1. PuI$_3$Cl in C2/m: ML-HSE predicted energy band gap 0.96 eV
2. Hf$_{15}$MoC$_{16}$(211) surface in Im$\bar{3}$m: ML-r²SCAN electron work function 3.55 eV
3. Fr3MgH5 in P21/c: ML-r2SCAN+rVV10 predicted energy band gap 2.96 eV
4. Na2W2O7 in P-1, F on O's site, in the growth that favours it most: ML-r2SCAN with HSE06 band edges (remark: further charges may be stable) formation energy with the Fermi level at midgap -0.03 eV
5. Ca$_3$Cd$_5$F$_{16}$ in P2$_1$/c: ML-r2SCAN+rVV10 shear modulus 31.3 GPa
6. Bi2(SeO3)3 in Pnma, N on O's site: ML-r2SCAN with HSE06 band edges (remark: further charges may be stable) (0/-1) CTL above the VBM 1.48 eV
7. ScTh2Mg in Cmcm, Sc and Th on each other's sites, charge: 0: ML-r²SCAN total energy change on exchanging the positions of two nearby atoms -0.01 eV
8. yttrium borate in R$\bar{3}$c: ML-r2SCAN+U shear modulus 57 GPa